ML estimates for known or invented materials (not calculations)

Formula & Space group & Case & Functional & Enthalpy of solution from the pure element [eV] \\
\hline
Rh & Fm-3m & dilute Cu solute & ML-DFT-r2SCAN & 0.30 \\
α-Ta & - & Pd at infinite dilution & ML-DFT-r2SCAN & -0.74 \\
Ca & Im$\bar{3}$m & W at infinite dilution & ML-DFT-r2SCAN & 2.30 \\
W & - & Nb at infinite dilution & ML-DFT-r2SCAN & -0.31 \\